# Learned estimates of DFT results for real and hypothetical materials (not simulated directly)

Cs2MoO2S2 in P21/c by ML-HSE06 -> predicted band gap 3.45 eV
Na3Ga2AlTe6 in I-42d by ML-HSE06 -> predicted band gap 2.30 eV
NbU2O8 in Pmma by ML-HSE06 -> predicted band gap 2.44 eV
CaTiMnV6O17 in P-1 by ML-HSE06 -> predicted band gap 1.85 eV
HfZrNbGaO8 in I-42m by ML-HSE06 -> predicted band gap 4.58 eV
Li2Zr3Te2Se4 in R-3m by ML-HSE06 -> predicted band gap 0.00 eV
HfCu3Mo3O14 in P213 by ML-DD-r2SCANH with spin-orbit coupling -> predicted band gap 4.71 eV
La8CrSnGe3Te6 in R-3m by ML-HSE06 -> predicted band gap 0.00 eV
Rb3Er2Cl9 in P-3m1 by ML-HSE06 (remark: 4f levels left out) -> predicted band gap 6.14 eV
TiHf17N24 in Pm by ML-HSE06 -> predicted band gap 1.65 eV
K14MnN5 in Cmmm by ML-PBE0 -> predicted band gap 0.18 eV
Ca5FeTe2AsF5 in C2/m by ML-HSE06 -> predicted band gap 1.99 eV
SrNb5Se8 in C2/m by ML-HSE06 -> predicted band gap 0.00 eV
Li2PtTe12 in P213 by ML-HSE06 -> predicted band gap 0.72 eV
NdYGaAlO6 in P-1 by ML-HSE06 (remark: 4f levels left out) -> predicted band gap 6.67 eV
K2TbYS4 in P-3m1 by ML-HSE06 (remark: 4f levels left out) -> predicted band gap 3.26 eV
ScTlAs2O8 in I41/amd by ML-GW (G0W0@r2SCAN) -> predicted band gap 4.00 eV
Li3V3As9Br6F13 in P21 by ML-HSE06 -> predicted band gap 1.87 eV
NiZnV4O10 in Amm2 by ML-HSE06 -> predicted band gap 2.98 eV
Mn2MoO6 in P-1 by ML-HSE06 -> predicted band gap 2.15 eV
ZrS2I2 in P-1 by ML-HSE06 -> predicted band gap 2.20 eV
Zn2Be11S12 in C2/c by ML-DD-RSH-CAM with spin-orbit coupling -> predicted band gap 2.35 eV
Au2CoFeO6 in R-3 by ML-HSE06 -> predicted band gap 2.33 eV
Ca3Mo2O9 in C2/c by ML-HSE06 -> predicted band gap 3.48 eV
RbVOCl4 in C2 by ML-HSE06 -> predicted band gap 2.64 eV
Si4S4Se3 in Amm2 by ML-G0W0 with spin-orbit coupling -> predicted band gap 3.75 eV
CaYZn5SbTe3S3 in P2 by ML-HSE06 -> predicted band gap 1.77 eV
CaZnF4 in I4/mcm by ML-HSE06 -> predicted band gap 7.21 eV
Fr6Cs4Li5Y5Br30 in P-1 by ML-G0W0 with spin-orbit coupling -> predicted band gap 6.47 eV
RbUOBr4 in C2/m by ML-HSE06 -> predicted band gap 3.18 eV
Zn2Ag2GeAu2SO9 in Cc by ML-G0W0 with spin-orbit coupling -> predicted band gap 2.43 eV
ZnBON in I-4 by ML-DD-RSH-CAM with spin-orbit coupling -> predicted band gap 5.44 eV